Machine-learning estimates, not calculations

[surrogate r2SCAN+rVV10] cubic ZrRh₃(100)/orthorhombic CaH₂(011) (remark: this method failed a lab check: work of separation): work of separation = 2.46 J/m²
[surrogate r2SCAN+rVV10] trigonal AlPO₄(0001)/orthorhombic SrCaSi(001): work of separation = 2.23 J/m²
[surrogate r2SCAN+rVV10] cubic NbN(100)/cubic TiPtGe(110) (remark: this method failed a lab check: work of separation): work of separation = 2.35 J/m²
[surrogate r2SCAN+rVV10] trigonal PtS₂(0001)/monoclinic Ga₂S₃(010): work of separation = 0.21 J/m²
[surrogate r2SCAN+rVV10] hexagonal Ru(0001)/cubic InSb(110) (remark: this method failed a lab check: work of separation): work of separation = 2.11 J/m²
[surrogate r2SCAN+rVV10] anti-anatase-type Mo₂N(101)/Ca(001) interface (remark: this method has passed no lab check, and failed one on pairs that react): work of separation = 2.61 J/m²
[surrogate r2SCAN+rVV10] F-43m AlSb(100) on Fm-3m CoO(100): work of separation = 1.33 J/m²
[surrogate r2SCAN+rVV10] tetragonal NbTe₄(100)/cubic Ge(111) (remark: this method failed a lab check: work of separation): work of separation = 0.89 J/m²
[surrogate r2SCAN+rVV10] Pa-3 MgSe2(100) on Pnma BaCl2(100): work of separation = 0.72 J/m²
[surrogate r2SCAN+rVV10] Pm-3m NbIr3(100) on C2/m CuAl(10-1): work of separation = 5.36 J/m²
[surrogate r2SCAN+rVV10] hexagonal Pt₂Ge(101̄1)/trigonal SiTe₂(0001): work of separation = 1.53 J/m²
[surrogate r2SCAN+rVV10] cubic Ni(111)/tetragonal TaBO₄(100) (remark: this method failed a lab check: work of separation): work of separation = 1.34 J/m²